Estimates, from a fitted model

# ML-estimated highest phonon frequency [cm⁻¹]; ML-estimated bulk modulus B [gigapascals]
B2Bi2GeO8, 1187, 100
Ge0.59Sn0.41S, 321, 37
ZnPt3O6, 701, 230
N0.0445Al0.8455B2, 1065, 170
PClO3, 1268, 12
ZnC4O4, 2086, 32
Fe2.78Ga0.22O4, 663, 190